Machine-learning estimates, not calculations

HfZrO4 (Pc), single Na atom replacing Hf immediately neighbouring Ba substituting for Zr, an ordered alloy by surrogate HSE06 -> binding energy (positive if they attract) (Ba_Zr(+1) + Na_Hf(0) → Ba_Zr–Na_Hf(+1)) 1.47 eV